compound, space group, functional, stiffness coefficient c13 [GPa]
triclinic CaV2F12, "P-1, #2", ML-r²SCAN+rVV10, 11
tetragonal BaNd4Os5Si15, "P4/nmm, #129", ML-r²SCAN, 81
tetragonal Ti6GeAl, "P4/mmm, #123", ML-r²SCAN, 93
monoclinic MgCu11O20, "Cm, #8", ML-r²SCAN+U, 86
TaInMoO6, P-31c, ML-r²SCAN, 105
monoclinic Y4Mg5Mn, "C2/m, #12", ML-r²SCAN, 22
orthorhombic SrSn4Bi2TeSe7, "Pccn, #56", ML-r²SCAN+rVV10, 22
Ni5GaSn, P4/mmm, ML-r²SCAN, 151
monoclinic Ge4SiS6, "Cc, #9", ML-r²SCAN+rVV10 and r²SCAN, 12
tetragonal BaLa2YRu, "P4/mmm, #123", ML-r²SCAN, 21
rhombohedral Ca3Pr2Ta6P2O26, "R-3, #148", ML-r²SCAN, 90
tetragonal Zr2V2Co4SiN, "P4/nmm, #129", ML-r²SCAN, 147